Calculated results with some random noise added

Formula, Symmetry, System, Theory, Remark, Transition level below conduction band (0/-1) [eV]
cubic BAs, F-43m, vacancy of As next to a vacancy of B, approximate HSE06 hybrid DFT, v_As–v_B(-1) can rearrange into a lower defect; v_As–v_B can rearrange into a lower defect, 1.11
hafnium silicate (HfSiO4), I4_1/amd, (Si_Hf + P_Si) complex, approximate HSE06 hybrid DFT, -, 1.67
α-germanium, -, (V_Ge + As_Ge) complex, approximate HSE06 hybrid DFT, -, 1.01